Approximate values from a learned model:

## Cd27OS26 in F-43m, (110) surface
ML-r2SCAN results
surface energy: 0.47 J/m2

## (11-20) ZnGaPTe surface in R3m
ML-r2SCAN results
surface energy: 0.49 J/m2

## (1 0 1) NaMgGaS3 surface in Cc
ML-r2SCAN+rVV10 results
surface energy: 0.61 J/m2

## (0 0 1) EuFe2Si2 surface in I4/mmm
ML-PBEsol results
surface energy: 1.65 J/m2

## (1 0 0) Na8PbMg16CdGa6S32 surface in P1
ML-r2SCAN results
surface energy: 0.54 J/m2

## (2 2 1) CGe64 surface in P-43m
ML-r2SCAN results
surface energy: 1.16 J/m2

## (10-13) MgBr2 surface in P-3m1
ML-r2SCAN+rVV10 results
surface energy: 0.27 J/m2

## Hf9Mo4Ga in P63/mmc, (0001) surface
ML-r2SCAN results
surface energy: 2.29 J/m2

## (1 1 1) LaPd3Au2 surface in Cmmm
ML-LDA results
surface energy: 1.53 J/m2

## Ba2Ni3 in P-3m1, (0001) surface
ML-r2SCAN results
surface energy: 0.25 J/m2

## (1 1 0) Ba2Zn9In9Ir2 surface in Cmmm
ML-r2SCAN results
surface energy: 0.78 J/m2

## (1 0 0) KCuHfTe2S surface in Cmcm
ML-r2SCAN+rVV10 results
surface energy: 0.45 J/m2

## (0 1 0) SrCaCdO3 surface in C2/c
ML-r2SCAN results
surface energy: 0.87 J/m2

## (0 0 1) Cu10Si4S11 surface in Cc
ML-r2SCAN results
surface energy: 0.40 J/m2

## (5 1 0) Ag16Al16Te7Se24S surface in C2
ML-r2SCAN results
surface energy: 0.41 J/m2

## (2 1 1) MgSiHgGeAs4 surface in Pmc21
ML-r2SCAN results
surface energy: 0.56 J/m2

## (1 0 -1) BeInAl2GeN5 surface in P21
ML-r2SCAN results
surface energy: 1.86 J/m2

## (1 3 0) NiMn2Se5 surface in Cmcm
ML-r2SCAN+rVV10 results
surface energy: 0.40 J/m2

## (0 0 1) HfNb4C4 surface in I4/m
ML-r2SCAN results
surface energy: 1.89 J/m2

## MgIn2Ga2O7 in P63mc, (10-11) surface
ML-r2SCAN results
surface energy: 1.39 J/m2

## Y7ZnC2 in P4/mmm, (111) surface
ML-r2SCAN results
surface energy: 1.13 J/m2

## LaAl22AgRh2 in Immm, (010) surface
ML-r2SCAN results
surface energy: 1.01 J/m2

## (10-14) Ni2FeRuO6 surface in R3
ML-r2SCAN+U results
surface energy: 1.46 J/m2

## (0 1 0) Y4Co19Ir surface in Imm2
ML-r2SCAN results
surface energy: 2.00 J/m2